# Approximate values from a learned model

Calculations on TiSnF6 (Cc) with ML-r2SCAN (remark: without LO-TO splitting) yield a highest zone-center phonon of 663 cm-1.
With ML-r2SCAN, we obtain for Sr₂SSi₂O₇ (P-42₁m) (remark: without LO-TO splitting) a highest zone-center phonon of 1140 cm-1.